Estimates, from a fitted model

# ML-estimated Debye temperature θ_D [K]
IrGe$_{2}$BCo$_{4}$ 360
La2Si2Sn4As 239